crystal	method	remark	static dielectric constant
Ge-As-Te-S glass (22 at.% As, 21 at.% Te and 9 at.% S, balance Ge)	ML-DFT-r2SCAN	a learned potential made the glass	24.5
amorphous Si61B29Zn10 oxide	ML-DFT-r2SCAN	a learned potential made the glass	4.22
amorphous Ta/B-doped SiO2 (16 cation % Ta and 5 cation % B)	ML-DFT-r2SCAN	a learned potential made the glass	5.00
amorphous Ta47Al45Mo8 oxide	ML-DFT-r2SCAN	a learned potential made the glass	12.7
amorphous As18Ga22S60	ML-DFT-r2SCAN	a learned potential made the glass	10.2
AlSiON glass (21 at.% Al, 20.2 at.% Si, 33 at.% O and 25.9 at.% N)	ML-DFT-r2SCAN	a learned potential made the glass	8.1
S-Sn-Te-Se glass (18 at.% Sn, 18 at.% Te and 16 at.% Se, balance S)	ML-DFT-r2SCAN	a learned potential made the glass	13.5
amorphous Zn69Hf18Si7W6 oxide	ML-DFT-r2SCAN	a learned potential made the glass	14.2